Estimates, from a fitted model

# ML-estimated band gap E_g [electronvolts]; ML-estimated highest Raman-active frequency [wavenumbers]; ML-estimated ε_∞
LiLa0.5Bi2.5Cl2O4 | 3.1 620 4.8
K7ZnGe3As7 | 1.3 310 6.5
Na2Sr0.8Ba0.2GeS4 | 3.7 420 4.3
KNa3GeO4 | 4.5 780 2.5
Ba2Tl2Hg2P2O11 | 3.0 1100 3.8
Tl2Al0.9In0.1GaSe4 | 1.8 390 7.7
Sn2SbS2Br3 | 1.9 300 7.3
Cd3PS4Br [P63mc] | 2.8 480 5.6
CdSiP1.6As0.4 | 2.1 500 9
CsGdBeF6 | 9.0 760 2.1
Na3BeHg3P3S13 | 3.0 630 5.0
RbTa3(WO6)2 | 1.9 930 4.8
BaPr2Se4 | 2.1 200 7.1
Cs2AgBi0.8In0.2I2Br4 | 2.2 180 4.7
K2AgSiSe4 | 2.3 460 4.8
Cs2LuBe2AgCl10 | 5.5 580 2.7